Approximate values: calculated results with some random noise added.

The approximate r2SCAN meta-GGA functional places the lowest energy found relative to the nearest pair (charge +2, 4.77 Å apart) for a chlorine–chlorine defect pair (Cl$_{S}$–Cl$_{S}$) in 2H-molybdenum disulfide (P6$_3$/mmc, No. 194) (remark: Cl_S–Cl_S(+2) has its parts in two layers) at about -0.3 eV.
This section concerns Li on Zn's site next to S on O's site in wurtzite ZnO (P63mc), whose lowest energy found relative to the nearest pair (charge -1, 4.57 Å apart) in approximate r2SCAN meta-GGA is about -0.36 eV.
Approximate r2SCAN meta-GGA | F on O's site next to Y on Zr's site in HfZrO4 (Pc, an ordered alloy) | lowest energy found relative to the nearest pair (charge 0, 3.69 Å apart) | about 0.3 eV
With exchange and correlation described by approximate r2SCAN meta-GGA, the lowest energy found relative to the nearest pair (charge +4, 5.13 Å apart) for a silicon–molybdenum defect pair (Si$_{In}$–Mo$_{In}$) in cubic indium oxide is 0.5 eV.
The value we adopt for the approximate r2SCAN meta-GGA lowest energy found relative to the nearest pair (charge -2, 5.55 Å apart) of a gallium–gallium defect pair (Ga$_{Si}$–Ga$_{Si}$) in zinc-blende Si$_{0.5}$Ge$_{0.5}$ (F$\bar{4}$3m, No. 216, ordered alloy) is 0.1 eV.
Result for a germanium–arsenic defect pair (Ge$_{Ga}$–As$_{N}$) in wurtzite gallium nitride, approximate r2SCAN meta-GGA level, lowest energy found relative to the nearest pair (charge +1, 3.23 Å apart): about 0.35 eV.
